Estimates for ideal, clean interfaces

surrogate r2SCAN+rVV10 predicts that Pt(001)/olivine-structured BeAl₂O₄(100) (remark: this method failed a lab check: a work of adhesion's change between two substrates) has an ideal work of separation (W_sep) of 1.85 J/m^2.
surrogate r2SCAN+rVV10 predicts that Fm-3m Au(111) on Fd-3m LaRh2(100) has a separation work of 2.83 J/m^2.
surrogate r2SCAN+rVV10 gives Rh₂P(100)/NaMgF₃(101) (remark: this method failed a lab check: work of separation) a separation work of 0.92 J/m^2.
surrogate r2SCAN+rVV10 predicts that hexagonal YSi₂(112̄0)/KTbS₂(0001) (remark: this method failed a lab check: work of separation) has a separation work of 0.36 J/m^2.